A fitted model's guesses for materials that may not exist

ML-r2SCAN+rVV10 with HSE06 band edges gives monolayer MoS2 on Ta(111) (remark: this method failed a lab check) an electron barrier of 0.70 eV. ML-r2SCAN+rVV10 with HSE06 band edges predicts that the Pd(111)–arsenene monolayer interface (remark: this method failed a lab check) has an electron barrier of 0.99 eV. ML-r2SCAN+rVV10 with HSE06 band edges gives monolayer InSe on Tl(0001) (remark: this method failed a lab check) an electron barrier of 0.04 eV. ML-r2SCAN+rVV10 with HSE06 band edges gives the Rh(100)–WSSe monolayer (Se side down) interface (remark: this method failed a lab check) an electron barrier of 1.11 eV.